ML estimates for possibly hypothetical materials (not simulated directly).

Ca4Te3S (space group No. 13)
functional: ML-r²SCAN+rVV10 and r²SCAN
total infrared intensity: 2628 km/mol

BiLuTeO6 (space group No. 163)
functional: ML-DFT (r2SCAN)
constant-volume specific heat capacity at 298 K: 0.28 J g⁻¹ K⁻¹

Sc2GdO3 (space group No. 164)
functional: ML-DFT (r2SCAN)
K: 161 GPa

a-Si33Ge23Te44
functional: ML-r²SCAN+rVV10
remark: a learned potential made the glass
mean coordination number ⟨r⟩: 3

Ca2PdPbSBr8 (space group No. 11)
functional: ML-DFT (r2SCAN)
magnetic moment: 0.00 μ_B/atom

BaCaZn2In2 (space group No. 164)
functional: ML-DFT (r2SCAN)
imaginary part of the interband dielectric function at 5 eV: 4.7

ThW6Se6S2 (space group No. 148)
functional: ML-r²SCAN+rVV10 shifted to the HSE06 gap
threshold energy for direct absorption of 1 per micrometer: 1.8 eV

C9H14Br4O4 (space group No. 2)
functional: ML-r²SCAN+rVV10
density of states effective mass of holes: 9 m0

Re3Si2 (space group R-3m)
functional: ML-DFT (r2SCAN)
Drude plasma energy (maximum over directions): 5.5 eV

Zn7Ge (space group No. 11)
functional: ML-DFT (r2SCAN)
magnetic moment: 0.00 μ_B/atom

Ag3InTiS4 (space group P-43m)
functional: ML-r²SCAN+SOC
valence-band spin splitting: 0.1 meV

Rb3Mg2NpO6 (space group No. 12)
functional: ML-r²SCAN+U
estimated E_g^dir: 1.6 eV

zircon-type TaBO4(110)/bcc Cr(100) stack
functional: ML-r²SCAN+rVV10
smallest cross-interface atomic separation: 1.9 Å

magnesium hydrogen selenite (Mg(HSeO3)2) (space group No. 14)
functional: ML-r²SCAN shifted to the HSE06 gap
α_dir(589 nm): 0 per μm

ScZr2Ga6 (space group P6/mmm)
functional: ML-DFT (r2SCAN)
mean imaginary dielectric constant ε₂ due to interband transitions at wavelengths of 800 to 2500 nm: 26

Sm2MgC4N8 (space group P21/c)
functional: ML-r²SCAN+rVV10
K: 88 GPa

C10Li18MnN4O10 (space group No. 12)
functional: ML-r²SCAN+U+rVV10
spacing between the uppermost valence band and the next one of like spin: 0.19 eV

IrCu5 (space group No. 12)
functional: ML-DFT (r2SCAN)
zero-point vibrational energy: 31 meV/atom

AgBi2AsS6 (space group No. 146)
functional: ML-r²SCAN+rVV10 shifted to the HSE06 gap
refractive index n (λ = 589 nm): 3.9

SrThBr6 (space group No. 15)
functional: ML-r²SCAN+rVV10 shifted to the HSE06 gap
limiting efficiency of a 0.5-micrometre-thick solar cell based on the direct absorption spectrum: 0 %

CsCdAuTe2 (space group No. 67)
functional: ML-r²SCAN+rVV10
estimated lowest direct energy gap with spin–orbit effects: 2.0 eV

Cu3YbF8 (space group No. 21)
functional: ML-DFT (r2SCAN)
volume scaling exponent of the magnetic moment: 0.0

Zn4RhTeIn2 (space group P-6m2)
functional: ML-DFT (r2SCAN)
elastic modulus c12: 77 GPa

Zr4O (space group No. 166)
functional: ML-DFT (r2SCAN)
imaginary part of the interband dielectric function at 1.25 eV: 33

NbMnO(PO4) (space group No. 14), at 300 K
functional: ML-r²SCAN+U
κ-weighted median phonon relaxation time: 7 ps

Ti6Al5Fe (space group No. 71)
functional: ML-DFT (r2SCAN)
spin polarization of the current: 4 %

Ac(SH)3 (space group No. 176)
functional: ML-DFT (r2SCAN)
conduction-band effective mass parallel to the ab plane: 0.8 m0

La3FeRhS7 (space group No. 173)
functional: ML-hybrid DFT (HSE06)
reflectance in the transparent region below the gap: 0.21

CsGeInTe3 (space group No. 11)
functional: ML-r²SCAN+SOC
CB spin-splitting coefficient α: 0.000 eV Å

AlGa2Ag2Au (space group No. 12)
functional: ML-DFT (r2SCAN)
real part ε_1 of the complex permittivity for 633 nm light: -17

Sc6Cu5Au (space group No. 11)
functional: ML-DFT (r2SCAN)
L*: 69

Sr5Ga2O8 (space group I4/mmm)
functional: ML-DFT (r2SCAN)
polaron effective mass m_p* (holes): 6 m0